| compound | method | remark | result |
|---|---|---|---|
| Ba0.5Pb0.5Hf0.5Sn0.5O3/La0.5Bi0.5In0.5Y0.5O3 on Ba0.5Pb0.5SnO3(001) | an ML model of a dielectric-dependent hybrid with spin–orbit coupling | this method failed a lab check | conduction band offset of La0.5Bi0.5In0.5Y0.5O3 with respect to Ba0.5Pb0.5Hf0.5Sn0.5O3 0.20 eV |
| β-In0.5Al1.5O3/β-Ga2O3 heterostructure (substrate: β-Al0.75Ga1.25O3(001)) | an ML model of a dielectric-dependent hybrid with spin–orbit coupling | this method failed a lab check | conduction band offset of β-Ga2O3 with respect to β-Al1.5In0.5O3 -0.76 eV |
| SrTi0.5Hf0.5O3/Pb0.5Sr0.5TiO3 heterostructure (substrate: SrTiO3(001)) | an ML model of a dielectric-dependent hybrid with spin–orbit coupling | this method failed a lab check | conduction band offset of Sr0.5Pb0.5TiO3 with respect to SrHf0.5Ti0.5O3 -0.94 eV |
| NaTaO3/Ba0.5Sr0.5TiO3 on PbHfO3(001) | an ML model of a dielectric-dependent hybrid with spin–orbit coupling | this method failed a lab check | conduction band offset of Ba0.5Sr0.5TiO3 with respect to NaTaO3 -0.45 eV |
| K0.5Ag0.5NbO3/CaZr0.5Ti0.5O3 on Ba0.5Pb0.5TiO3(001) | an ML model of a dielectric-dependent hybrid with spin–orbit coupling | this method failed a lab check | conduction band offset of CaZr0.5Ti0.5O3 with respect to K0.5Ag0.5NbO3 1.46 eV |
| Ba0.5Ca0.5HfO3/LaScO3 on Ba0.5Ca0.5HfO3(001) | an ML model of a dielectric-dependent hybrid with spin–orbit coupling | this method failed a lab check | conduction band offset of LaScO3 with respect to Ba0.5Ca0.5HfO3 0.64 eV |
| β-AlGa0.75In0.25O3/β-Al1.5In0.25Ga0.25O3 heterostructure (substrate: β-Al1.5In0.25Ga0.25O3(001)) | an ML model of a dielectric-dependent hybrid with spin–orbit coupling | this method failed a lab check | conduction band offset of β-Al1.5In0.25Ga0.25O3 with respect to β-AlIn0.25Ga0.75O3 0.36 eV |
| Ba0.5Sr0.5TiO3/KTaO3 on La0.5Bi0.5InO3(001) | an ML model of a dielectric-dependent hybrid with spin–orbit coupling | this method failed a lab check | conduction band offset of KTaO3 with respect to Ba0.5Sr0.5TiO3 0.12 eV |
| K0.5Na0.5Ta0.25Nb0.75O3/lanthanum scandate heterostructure (substrate: KNbO3(001)) | an ML model of a dielectric-dependent hybrid with spin–orbit coupling | this method failed a lab check | conduction band offset of LaScO3 with respect to K0.5Na0.5Ta0.25Nb0.75O3 3.09 eV |
| lead hafnate/PbTi0.75Zr0.25O3 heterostructure (substrate: SrTiO3(001)) | an ML model of a dielectric-dependent hybrid with spin–orbit coupling | this method failed a lab check | conduction band offset of PbZr0.25Ti0.75O3 with respect to PbHfO3 -0.52 eV |
| barium titanate/lead metastannate heterostructure (substrate: GdScO3(001)) | an ML model of a dielectric-dependent hybrid with spin–orbit coupling | this method failed a lab check | conduction band offset of PbSnO3 with respect to BaTiO3 0.21 eV |
| Pb0.5Sr0.5HfO3/Ba0.5Pb0.5Hf0.5Ti0.5O3 heterostructure (substrate: SrHfO3(001)) | an ML model of a dielectric-dependent hybrid with spin–orbit coupling | this method failed a lab check | conduction band offset of Ba0.5Pb0.5Hf0.5Ti0.5O3 with respect to Sr0.5Pb0.5HfO3 -0.95 eV |